These calculated values have been blurred a little, so none is exact

[approximate HSE06] diamond cubic Si, Te in place of one Si atom beside In in place of one Si atom: transition level above valence band (+1/0) = 1.13 eV
[approximate HSE06] polar orthorhombic HfO2, complex of carbon on the oxygen site and strontium on the hafnium site: location of ε(-1/-2) above the valence band edge = 3.58 eV
[approximate HSE06] Hf0.5Zr0.5O2 in hafnia's polar orthorhombic form, with Hf and Zr in alternate (001) planes, Sr on Hf's site next to a vacancy of O: binding energy for all-neutral constituents = 6.54 eV
[approximate HSE06] InGaZnO4 (space group P2/m), Mg_Zn substitutional defect adjacent to interstitial O, an ordered alloy: binding energy evaluated at mid-gap = -0.51 eV
[approximate HSE06] baddeleyite (ZrO2), first-neighbour pair formed by H at an interstitial site and the F_O substitutional defect: association energy for F_O(+1) + H_i(-1) → F_O–H_i(0) = 0.36 eV
[approximate HSE06] α-Al2O3 (space group R-3c), zirconium on the aluminum site beside lanthanum at an aluminum site: transition level above valence band (+1/0) = 6.57 eV
[approximate HSE06] β-Ga2O3, nearest-neighbour configuration of Zn substituting for Ga and C substituting for O: binding energy (attraction positive) for C_O(0) + Zn_Ga(-1) → C_O–Zn_Ga(-1) = -0.19 eV
[approximate HSE06] quartz-type GeO2, Hf atom occupying a Ge site next to a V_Ge vacancy (remark: Hf_Ge–v_Ge(-2) can rearrange into a lower defect; v_Ge can rearrange into a lower defect): complex binding energy for total charge -2 = 1.46 eV